Predictions of a model fitted to DFT for materials that may not exist (not calculations)

Task: estimate the ML-r2SCAN meta-GGA result for Gd2Au4O9 (space group P42/mnm, #136).
Answer: K0 122 GPa

Task: estimate the ML-HSE06 + spin-orbit coupling result for an InP/Hg0.0625Zn0.9375S0.6875Te0.3125 heterostructure on a (001) InP substrate (remark: this method failed a lab check).
Answer: Ec(Hg0.0625Zn0.9375S0.6875Te0.3125) - Ec(InP) 0.29 eV

Task: estimate the ML-r²SCAN+rVV10 result for amorphous S-Se-Al (35 at.% Se and 27 at.% Al, balance S) (remark: a learned potential made the glass).
Answer: mass density 3.18 g/cm3

Q: What does ML-r2SCAN meta-GGA give for La2Mg2Mo (space group R-3m, #166)?
A: The elastic shear modulus is 18.2 GPa.